Approximate values: calculated results with some random noise added.

Next is tin replacing germanium or silicon at the interface of Si₀.₅Ge₀.₅ grown on (001)-oriented germanium (areal density 1.55 × 10¹⁴ cm⁻²) (remark: the alloy is an ordered stand-in), where approximate HSE06 puts the change in ΔEv and ΔEc (Si₀.₅Ge₀.₅ − Ge) at -0.02 eV.
Our approximate r2SCAN estimate of the change in the band-edge discontinuities (Ge side minus Si side) for Sn in place of Ge or Si at the interface of Ge on Si(111) (0.65×10¹⁴ per cm²) is 0.0 eV.
Next is Fe substituting for Al or Ga at the Al₀.₂₅Ga₀.₇₅N/GaN(0001) interface (areal density 2.85 × 10¹⁴ cm⁻²), where approximate r2SCAN puts the change in band lineup (Al₀.₂₅Ga₀.₇₅N minus GaN) at 0.0 eV.
Question: For tin occupying the germanium site at the interface of GaAs grown on (001)-oriented germanium (areal density 1.55 × 10¹⁴ cm⁻²), what is the change in ΔEv and ΔEc (GaAs − Ge) in approximate r2SCAN? Answer: -0.01 eV.
The approximate r2SCAN prediction for the change in band lineup (Al₀.₅Ga₀.₅As minus GaAs) of interfacial As-site Sb in the Al₀.₅Ga₀.₅As/GaAs(001) heterostructure (areal density 0.78 × 10¹⁴ cm⁻²) is about 0.00 eV.
The table lists the approximate r2SCAN change in ΔEv and ΔEc (GaAs − Ge) for sulfur occupying the germanium site at the interface of GaAs grown on (001)-oriented germanium (areal density 0.78 × 10¹⁴ cm⁻²) as 0.2 eV.
For a system consisting of the O interstitial at the interface between the Ge layer and the underlying Si₀.₂₅Ge₀.₇₅(001) (areal density 0.79 × 10¹⁴ cm⁻²) (remark: the alloy is an ordered stand-in), the approximate r2SCAN band offset shift (Ge − Si₀.₂₅Ge₀.₇₅) is -0.04 eV.
System: In substituting for Al or Ga at the AlAs/GaAs(001) interface (areal density 1.56 × 10¹⁴ cm⁻²); functional: approximate r2SCAN; change in band lineup (AlAs minus GaAs): about 0.01 eV.
Note on Fe substituting for Al or Ga at the Al₀.₅Ga₀.₅As/GaAs(001) interface (areal density 1.56 × 10¹⁴ cm⁻²): change in band lineup (Al₀.₅Ga₀.₅As minus GaAs) with approximate HSE06 is about 0.0 eV.
The change in ΔEv and ΔEc (Si₀.₅Ge₀.₅ − Si) obtained with approximate r2SCAN for Sn_Ge or Sn_Si at the Si₀.₅Ge₀.₅/Si(001) interface (areal density 0.84 × 10¹⁴ cm⁻²) (remark: the alloy is an ordered stand-in) is 0.0 eV.
Density functional theory with approximate HSE06 puts the change in band lineup (In₀.₅Al₀.₅P minus In₀.₅Ga₀.₅P) for interfacial P-site As in the In₀.₅Al₀.₅P/In₀.₅Ga₀.₅P(001) heterostructure (areal density 1.55 × 10¹⁴ cm⁻²) at about -0.02 eV.
Turning to Pb in place of Ge or Si at the interface of Si0.5Ge0.5 on Si(111) (1.95×10¹⁴ per cm²) (remark: the alloy is an ordered stand-in), the approximate r2SCAN change in ΔEv and ΔEc (Si₀.₅Ge₀.₅ − Si) amounts to about 0.0 eV.
Estimated change in band lineup (In₀.₅Ga₀.₅As minus InP) for N substituting for As or P at the In₀.₅Ga₀.₅As/InP(001) interface (areal density 1.43 × 10¹⁴ cm⁻²) (approximate HSE06): 0.00 eV.
As for O (interstitial) at the boundary between the Si₀.₅Ge₀.₅ layer and the underlying Si(110) (areal density 0.6 × 10¹⁴ cm⁻²) (remark: the alloy is an ordered stand-in), the change in ΔEv and ΔEc (Si₀.₅Ge₀.₅ − Si) with approximate r2SCAN comes out at 0.01 eV.
With exchange and correlation described by approximate r2SCAN, the band offset shift (Ge − Si₀.₂₅Ge₀.₇₅) for the Ge/Si₀.₂₅Ge₀.₇₅(001) heterojunction with an interfacial Ge or Si atom replaced by Sn (areal density 1.59 × 10¹⁴ cm⁻²) (remark: the alloy is an ordered stand-in) is 0.0 eV.
Result for interfacial As-site P in the Al₀.₅Ga₀.₅As/GaAs(001) heterostructure (areal density 1.56 × 10¹⁴ cm⁻²), approximate HSE06 level, change in band lineup (Al₀.₅Ga₀.₅As minus GaAs): 0.0 eV.
